{"formula": "SrZnOS", "sg": "P212121", "xc": "ML-DFT-r2SCAN", "average electron effective mass [m₀]": 0.31}
{"formula": "monolayer HfSe2 on NiSi2(110)", "xc": "ML-r2SCAN+rVV10", "Wad (unrelaxed) [J/m²]": 0.36}
{"formula": "BeAl2SiO6", "sg": "Pnma", "case": "Si self-interstitial (Si_i)", "xc": "ML-r2SCAN with HSE06 band edges", "remark": "further charges may be stable", "transition level ε(+/0) measured from the VBM [eV]": 5.59}
{"formula": "Ce(001)/ZnTiO3(0001)", "xc": "ML-r2SCAN+rVV10", "remark": "this method failed a lab check", "interfacial work of separation [J/m²]": 2.23}
{"formula": "SrNiO2 (strontium nickel oxide)", "sg": "Cmcm", "case": "(0 1 0) slab", "xc": "ML-r2SCAN+U", "surface formation energy [J/m²]": 0.77}
{"formula": "InxGa1−xSb (x = 0.5625)/In0.3125Al0.25Ga0.4375As0.75Sb0.25 interface on In0.25Al0.75As(001)", "xc": "ML-HSE06+SOC", "remark": "this method failed a lab check", "conduction band offset Ec(In0.3125Al0.25Ga0.4375As0.75Sb0.25) − Ec(In0.5625Ga0.4375Sb) [eV]": 0.02}
{"formula": "amorphous Al68Hf13Si12Ni7 oxide", "xc": "ML-r2SCAN with HSE06's shift", "remark": "a learned potential made the glass; this method failed a lab check", "predicted Tauc optical gap [eV]": 5.35}
{"formula": "GeS(100) on top of LaOS(201)", "xc": "ML-r2SCAN+rVV10 with HSE06 band edges", "valence band offset Ev(GeS) − Ev(LaOS) [eV]": 0.23}
{"formula": "intermetallic Y3Al (1 1 2) surface", "sg": "I4/mmm", "xc": "ML-r2SCAN+rVV10", "surface formation energy [J/m²]": 1.17}
{"formula": "Ge(111) on top of Ag2BaGeS4(001)", "xc": "ML-r2SCAN+rVV10 with HSE06 band edges", "valence band offset Ev(Ge) − Ev(Ag2BaGeS4) [eV]": 0.92}
{"formula": "C13Sr15NO3", "sg": "P-1", "xc": "ML-DFT-HSE06", "predicted band gap [eV]": 0.00}
{"formula": "In0.9375Ga0.0625As0.5625Sb0.4375/In0.875Al0.125As0.75Sb0.25 interface on InP(001)", "xc": "ML-HSE06+SOC", "remark": "this method failed a lab check", "valence band offset Ev(In0.9375Ga0.0625As0.5625Sb0.4375) − Ev(In0.875Al0.125As0.75Sb0.25) [eV]": 0.27}